Surrogate-model predictions (not calculations):

At the ML-DFT-r2SCAN level, orthorhombic Ga2Sr3N4 (Pnna) (T = 300 K) shows a phonon frequency below which 90% of the heat is carried of 217 cm⁻¹.
At the ML-DFT-r2SCAN level, Pr2RuO5 (Pnma) (at 300 K) shows a phonon frequency below which 90% of the heat is carried of 150 cm⁻¹.
According to ML-r2SCAN+U, monoclinic AlB2F8 (C2/c) (T = 300 K) has a phonon frequency below which 90% of the heat is carried of 364 cm⁻¹.
At the ML-DFT-r2SCAN level, orthorhombic CdBaB4O8 (P21212) (T = 300 K) shows a phonon frequency below which 90% of the heat is carried of 351 cm⁻¹.
At the ML-r2SCAN+rVV10 level, tetragonal MnHg3S5 (I4/mcm) (T = 300 K) shows a phonon frequency below which 90% of the heat is carried of 101 cm⁻¹.
According to ML-DFT-r2SCAN, monoclinic HoCsO2 (P21/c) (T = 300 K) has a phonon frequency below which 90% of the heat is carried of 264 cm⁻¹.
At the ML-DFT-r2SCAN level, monoclinic V2InLi3O8 (C2/m) (T = 300 K) shows a phonon frequency below which 90% of the heat is carried of 205 cm⁻¹.
At the ML-DFT-r2SCAN level, monoclinic Al5AgSe8 (C2) (T = 300 K) shows a phonon frequency below which 90% of the heat is carried of 106 cm⁻¹.
At the ML-r2SCAN+rVV10 level, cubic Ca4GeP4 (P-43n) (T = 300 K) shows a phonon frequency below which 90% of the heat is carried of 127 cm⁻¹.
At the ML-r2SCAN+U level, tetragonal Sn3V4O2F28 (I41/a) (T = 300 K) shows a phonon frequency below which 90% of the heat is carried of 194 cm⁻¹.
According to ML-r2SCAN+rVV10, trigonal TlKTe5 (P31) (T = 300 K) has a phonon frequency below which 90% of the heat is carried of 77 cm⁻¹.
At the ML-DFT-r2SCAN level, trigonal Rb4Si5O12 (P-3m1) (T = 300 K) shows a phonon frequency below which 90% of the heat is carried of 420 cm⁻¹.
According to ML-DFT-r2SCAN, rhombohedral ordered Mg0.5Cd0.5O (R-3m) (T = 300 K) has a phonon frequency below which 90% of the heat is carried of 286 cm⁻¹.
At the ML-DFT-r2SCAN level, La2TiO5 (Pnma) (at 300 K) shows a phonon frequency below which 90% of the heat is carried of 266 cm⁻¹.
At the ML-DFT-r2SCAN level, LaMg2ZnP3 (P63/mmc) (at 300 K) shows a phonon frequency below which 90% of the heat is carried of 167 cm⁻¹.
At the ML-r2SCAN+rVV10 level, Ba2Ca2BiAsO (I4mm) (at 300 K) shows a phonon frequency below which 90% of the heat is carried of 171 cm⁻¹.